compound & space group & theory & widest phonon gap [cm-1] \\
\hline
Mg4Ti2Au6O17 & Cmce & ML-r2SCAN & 17 \\
SnO & Pbcm & ML-r²SCAN+rVV10 & 12 \\
ZrMg3BaN4 & Cm & ML-r2SCAN & 4 \\
Y2CoO4 & Imma & ML-r²SCAN+U & 4 \\
SiGe2B6Pb3O18 & R-3 & ML-r2SCAN & 178 \\
WF4 & I4_1/a & ML-r²SCAN+U & 68 \\
Al3Ti5C4 & P4/mbm & ML-r2SCAN & 70 \\
CrTeO4 & P2/m & ML-r²SCAN+rVV10 & 16 \\
AuSm2Si2 & C2/m & ML-r2SCAN & 57 \\
AlCu2Sr2F12 & P-1 & ML-r2SCAN & 30 \\
Mg2ScZr6 & P-62m & ML-r2SCAN & 11 \\
Ga2Cd3Te6 & R3 & ML-r2SCAN & 14 \\
YYbRb2O4 & Cccm & ML-r2SCAN & 16 \\
ZnMn(BO3)2 & P21 & ML-r²SCAN+rVV10 & 167 \\
Al2Sr3N4 & Pnna & ML-r2SCAN & 3 \\
RhCdF6 & P312 & ML-r2SCAN & 79 \\